amorphous AgInSe (atomic ratio Ag:In:Se = 41:35:24) by ML-r²SCAN (remark: a learned potential made the glass) => static dielectric constant 24
amorphous GeAsSbSe (atomic ratio Ge:As:Sb:Se = 5:27:8:60) by ML-r²SCAN (remark: a learned potential made the glass) => static dielectric constant 12